1. Hf11Pd12 [P-3m1]: ML-r²SCAN shear modulus μ 37 GPa
2. Zr2Ga2SiTe [Cmcm]: ML-r2SCAN+rVV10 shear modulus μ 56 GPa
3. hexagonal nickel silver silicide NiAgSi [No. 189]: ML-PBEsol shear modulus μ 48 GPa
4. Sc12Ni6Zr [Im-3]: ML-r²SCAN shear modulus μ 29 GPa
5. orthorhombic Sb$_2$TeS$_2$ [No. 29]: ML-r2SCAN+D4 shear modulus μ 12 GPa
6. cubic lithium strontium hydride [No. 221]: ML-r2SCAN+rVV10 shear modulus μ 42 GPa
7. MgPt6Ga8 [R-3]: ML-r²SCAN shear modulus μ 52 GPa
8. rhombohedral TiBa$_4$Ge$_3$O$_{12}$ [No. 166]: ML-r²SCAN shear modulus μ 75 GPa